ML-DFT-r2SCAN gives In₇Te in Fm3̄m a cohesive energy with spin-orbit coupling of 2.23 eV/atom.
ML-DFT-r2SCAN predicts that TiPu15 in Cmmm has a permittivity at 633 nm (ε2) of 31.7.